Estimates, from a fitted model

For each compound: ML-estimated volume per atom [Å³]; ML-estimated Debye temperature [K]; ML-estimated maximum zone-centre phonon frequency [THz]; ML-estimated formation enthalpy [eV per atom]; ML-estimated thermal conductivity k [W/mK]
La3Ge3I2: 30, 210, 6.7, -1.21, 4.41
Na5CuC2ClO4: 15.4, 340, 46, -1.50, 1.47
Be2TaSb3: 21, 300, 14, -0.11, 12.7
Na3Sb7Te12: 32, 170, 4.9, -0.31, 1.05
Au2InNb: 17.8, 150, 4.8, -0.20, 19.8
Ag4H5O5SI4F: 18.5, 140, 69, -0.76, 0.52
ZrNa2BaSi2O7F2: 13.8, 450, 31, -3.31, 1.49
C4H8SrO7: 9.8, 340, 96, -1.08, 1.36